Estimated by a model fitted to DFT

Task: estimate the ML-estimated HSE06 result for B on Ce's site next to Zn on Ce's site in ceria (CeO2) (Fm-3m).
Answer: binding energy Eb (Fermi energy at mid-gap, energy released on pairing) 0.33 eV

Q: What does estimated HSE06 give for a nearest-neighbor Au_C–Bi_Si pair in 4H-SiC (remark: shallow levels aren't counted)?
A: The transition level ε(2+/+) measured from the VBM is 0.38 eV.

Q: What does ML-estimated HSE06 give for a nearest-neighbor Be_Al–Li_i pair in alpha-Al2O3?
A: The binding energy Eb (Be_Al^+ + Li_i^+ ⇌ (Be_Al-Li_i)^2+, energy released on pairing) is 0.2 eV.

Q: What does ML-estimated HSE06 give for a nearest-neighbor Ge_Al–Co_i pair in wurtzite AlN?
A: The binding energy Eb (Ge_Al^- + Co_i^- ⇌ (Ge_Al-Co_i)^2-, energy released on pairing) is 0.92 eV.

Task: estimate the ML-estimated HSE06 result for Pt on Si's site next to interstitial Fe in diamond cubic Si (Fd-3m) (remark: shallow levels aren't counted).
Answer: transition level ε(+/0) measured from the VBM 0.46 eV

Q: What does estimated HSE06 give for Hf migration by the interstitial mechanism in BAs (F-43m) (zinc-blende, charge 0)?
A: The migration barrier is 2.66 eV.

Task: estimate the estimated HSE06 result for a nearest-neighbor B_Si–Hf_Si pair in quartz (SiO2) (P3_221).
Answer: binding energy Eb (B_Si^+ + Hf_Si^0 ⇌ (B_Si-Hf_Si)^+, energy released on pairing) 0.59 eV

Task: estimate the estimated HSE06 result for B on Si's site next to interstitial Cl in Si2N2O (Cmc21) (remark: shallow levels aren't counted).
Answer: transition level ε(-/2-) measured from the VBM 3.88 eV

Q: What does ML-HSE06 give for a nearest-neighbor Ti_Zn–Fe_i pair in wurtzite ZnO (P6_3mc) (remark: shallow levels aren't counted)?
A: The transition level ε(2+/+) measured down from the CBM is 0.32 eV.

Q: What does ML-predicted HSE06 give for migration of the antimony interstitial in zinc-blende ZnSe (3+ charge state)?
A: The migration barrier is 1.22 eV.

Task: estimate the surrogate HSE06 result for a nearest-neighbor C_N–Mn_i pair in wurtzite GaN (P6_3mc) (remark: shallow levels aren't counted).
Answer: transition level ε(+/0) measured from the VBM 2.27 eV

Task: estimate the ML-HSE06 result for Zn on Y's site next to interstitial C in cubic Y2O3 (Ia-3) (remark: shallow levels aren't counted).
Answer: transition level ε(+/0) measured from the VBM 3.28 eV